Predictions of a model fitted to DFT for materials that may not exist (not calculations).

formula & symmetry & functional & E_f [eV atom⁻¹] \\
\hline
Pb2Hf2Ge11O30 & P-31m & ML-r²SCAN+rVV10 & -2.01 \\
potassium tin oxide K2SnO2 & P212121 & ML-HSE06+D3 & -1.48 \\